Estimated by a model fitted to DFT

## rock-salt MgO, Ca-on-Mg substitution paired with H at an interstitial site at nearest-neighbour distance
surrogate HSE06 results
remark: shallow levels aren't counted
thermodynamic +1/-1 level above the valence band: 4.76 eV

## diamond, extra, interstitial N atom beside Be in place of one C atom
ML-predicted HSE06 results
pair binding energy (Be_C(0) + N_i(+1) → Be_C–N_i(+1)): 4.96 eV

## hexagonal GaN, nearest-neighbour configuration of substitutional Br on the N site and Mo at a site normally held by Ga
ML-predicted HSE06 results
remark: shallow levels aren't counted
transition level above valence band (+3/+2): 1.28 eV

## β-Ga2O3 in C2/m, single C interstitial adjacent to an interstitial Li atom
ML-estimated HSE06 results
remark: shallow levels aren't counted
transition level above valence band (+2/+1): 2.76 eV

## zinc-blende InP, 1NN complex of the Ga_P substitutional defect with one Cl atom in an interstitial position
ML-HSE06 results
binding energy, neutral complex from neutral partners: 1.12 eV

## theta-Al2O3 in C2/m, interstitial H and an extra Li atom between lattice sites on neighbouring sites
surrogate HSE06 results
energy released by the reaction H_i(+1) + Li_i(+1) → H_i–Li_i(+2): -0.41 eV

## monoclinic HfO2, Be on Hf's site next to N on O's site
estimated HSE06 results
remark: shallow levels aren't counted
ε(+3/+2) above the valence band maximum: 1.48 eV

## SiC, diffusing Fe interstitials with charge +3, 3C
ML-HSE06 results
rate-limiting migration barrier: 3.14 eV

## rutile SnO2, nearest-neighbour pair of an interstitial C atom and Se on the O sublattice
estimated HSE06 results
binding energy associated with Se_O(0) + C_i(+4) → Se_O–C_i(+4): 0.37 eV

## c-BN, extra B atom between lattice sites next to an interstitial Cr atom
estimated HSE06 results
remark: shallow levels aren't counted
ε(0/-1) referenced to the valence band edge: 4.54 eV

## anatase TiO2, F on the O site next to Mg in place of one Ti atom
surrogate HSE06 results
remark: shallow levels aren't counted
E(+1/-1) − E_VBM: 1.1 eV

## orthorhombic Si2N2O, complex of Si substituting for N and a Zr atom occupying a Si site
estimated HSE06 results
association energy for Si_N(-1) + Zr_Si(-2) → Si_N–Zr_Si(-3): -0.37 eV

## bixbyite In2O3, nearest-neighbor pair of a S_O substitution and a N atom occupying an O site
estimated HSE06 results
binding energy when E_F lies at mid-gap: 1.3 eV

## antiferrodistortive SrTiO3, complex of lithium in place of one titanium atom and selenium on the oxygen site
ML-estimated HSE06 results
binding energy of the pair in charge state +1: 1.77 eV

## InGaZnO4 in P2/m, nearest-neighbour pair of the Zn vacancy and one In atom in place of a host Zn atom, an ordered alloy
estimated HSE06 results
remark: shallow levels aren't counted
energy of the +2/-1 transition above the valence band top: 0.89 eV

## bulk 2H-WSe2, complex of Cu replacing a W atom and an O interstitial
ML-estimated HSE06 results
complex binding energy for total charge +1: 0.47 eV